Machine-learning estimates, not calculations

We ran estimated HSE06 hybrid DFT on diffusion of interstitial Ta in zinc-blende ZnTe (q=+2) and found that its migration barrier is 1.68 eV. When interstitial H next to interstitial H in alpha-quartz GeO2 (space group P3121) is calculated with ML-HSE06 hybrid DFT, the pairing energy (Fermi level at the host's own trapped hole's level, positive = bound) is -0.67 eV. We ran ML-HSE06 hybrid DFT on the complex formed by Mg at the In position and Re at the Zn position (Mg_In–Re_Zn) in monoclinic IGZO (space group P2/m, monoclinic) (compositionally ordered alloy) and found that its pairing energy (Mg_In^{-} + Re_Zn^{4+} → (Mg_In-Re_Zn)^{3+}, positive = bound) is 1.14 eV. We ran surrogate HSE06 hybrid DFT on an indium divacancy (Va_In–Va_In) in bixbyite indium oxide and found that its pairing energy (Va_In^{0} + Va_In^{+} → (Va_In-Va_In)^{+}, positive = bound) is 1.43 eV. When vacancy-assisted diffusion of substitutional As on O sites in rhombohedral lithium tantalate (q=-1) is calculated with estimated r2SCAN meta-GGA, the migration barrier is 3.43 eV. We ran surrogate HSE06 hybrid DFT on the complex formed by In at the Ga position and C in an interstitial position (In_Ga–C_i) in beta-gallium oxide and found that its pairing energy (In_Ga^{0} + C_i^{+} → (In_Ga-C_i)^{+}, positive = bound) is -0.07 eV. When the complex formed by Sn at the Si position and Li in an interstitial position (Sn_Si–Li_i) in 3C-silicon carbide (space group F-43m, cubic) is calculated with surrogate HSE06 hybrid DFT, the pairing energy (neutral pair from neutral constituents, positive = bound) is 0.13 eV. We ran surrogate HSE06 hybrid DFT on Pd on Si's site next to interstitial F in diamond cubic Si (space group Fd-3m) and found that its pairing energy (Pd_Si^{0} + F_i^{-} → (Pd_Si-F_i)^{-}, positive = bound) is 0.94 eV. We ran estimated HSE06 hybrid DFT on As on Zr's site next to W on Zr's site in HfZrO4 (space group Pc) (an ordered alloy) and found that its pairing energy (As_Zr^{+} + W_Zr^{0} → (As_Zr-W_Zr)^{+}, positive = bound) is 0.4 eV. We ran ML-HSE06 hybrid DFT on the complex formed by Y at the Zr position and Ni in an interstitial position (Y_Zr–Ni_i) in m-zirconia (remark: shallow levels aren't counted) and found that its (+/0) donor level below the conduction band is 2.82 eV. When Lu on Si's site next to N on O's site in HfSiO4 (space group I41/amd) is calculated with ML-predicted HSE06 hybrid DFT, the pairing energy (Lu_Si^{-} + N_O^{-} → (Lu_Si-N_O)^{2-}, positive = bound) is -0.97 eV. When I on O's site next to Lu on Hf's site in monoclinic HfO2 (space group P21/c) is calculated with ML-HSE06 hybrid DFT (remark: shallow levels aren't counted), the (6+/4+) transition level above the valence band is 0.46 eV. We ran estimated HSE06 hybrid DFT on interstitial F next to interstitial Na in α-Al2O3 (space group R-3c) and found that its pairing energy (F_i^{+} + Na_i^{+} → (F_i-Na_i)^{2+}, positive = bound) is -0.02 eV. We ran ML-HSE06 hybrid DFT on K on Sr's site next to interstitial H in tetragonal SrTiO3 (space group I4/mcm) and found that its pairing energy (neutral pair from neutral constituents, positive = bound) is 3 eV. We ran surrogate r2SCAN meta-GGA on vacancy-assisted diffusion of substitutional Be on Zn sites in zinc-blende ZnSe (q=-2) and found that its migration barrier is 1.46 eV. When Al substituting for Zn neighboring K substituting for Zn in wurtzite zinc oxide is calculated with ML-HSE06 hybrid DFT, the pairing energy (neutral pair from neutral constituents, positive = bound) is 3.16 eV.